These calculated values have been blurred a little, so none is exact.

For a system consisting of Pm-3m TlCl(110) on I-42d CuAlSe2(110), the approximate r2SCAN+rVV10 with HSE06 band edges conduction-band edge of TlCl above that of CuAlSe2 is about -1.7 eV.
Approximate DFT-r2SCAN puts the donor level (0/+1) above Ev for the O_N-B_N associate in hexagonal BN at 1.9 eV.
Applied to sample 4 of the a-Ti0.50(Si,Ge)0.50/Si0.5Ge0.5 contact stack with P in place of Ge in the film (site 6, coordination shell of 7 Ti, 1 Ge and 1 Si), approximate HSE06 (VASP, unrelaxed) gives the electron injection barrier shift as about -0.02 eV.
Within approximate DFT-r2SCAN, the dopant energy on the Si lattice site in the third Si atomic layer from the interface, relative to the primary interface site for an interfacial Mg_Ge or Mg_Si defect in the Si0.5Ge0.5/Si(001) heterostructure (1.69×10¹⁴ atoms/cm²) (remark: the alloy is an ordered stand-in) comes to 0.4 eV.
